Output of a DFT surrogate for possibly hypothetical materials (not calculations):

Formula & Symmetry & Functional & Plasmonic quality −ε1/ε2 at 633 nm \\
\hline
La3ScIn12 & P4/mmm & ML-DFT-r2SCAN & 0.8 \\
La2NiSe & P21/m & ML-DFT-r2SCAN & 0.0 \\
trigonal Sr$_{3}$Mg$_{2}$Pd$_{2}$Ni$_{4}$ & P$\bar{3}$m1 & ML-DFT-r2SCAN & 0.2 \\
orthorhombic LuNi$_{6}$Al$_{6}$ & Immm & ML-DFT-r2SCAN & 0.4 \\
orthorhombic Ti$_{4}$Ga$_{4}$W & Fmmm & ML-DFT-r2SCAN & 0.0 \\
Mg2PdSi & R3m & ML-DFT-r2SCAN & 0.1 \\
triclinic CaZn$_{10}$Al$_{2}$ & P$\bar{1}$ & ML-DFT-r2SCAN & 0.4 \\
rhombohedral BaAgPt$_{4}$Sc$_{2}$ & R$\bar{3}$m & ML-DFT-r2SCAN & 0.3 \\
YZr2InN & P4/mmm & ML-DFT-r2SCAN & 0.0 \\
tetragonal Ca$_{2}$IrAu$_{3}$Al$_{4}$ & P$\bar{4}$m2 & ML-DFT-r2SCAN & 0.7 \\
orthorhombic Co$_{2}$Ni$_{2}$Ga & Immm & ML-DFT-r2SCAN & 0.4 \\
hexagonal Hf$_{3}$Y$_{4}$ & P6$_{3}$/m & ML-DFT-r2SCAN & 0.0 \\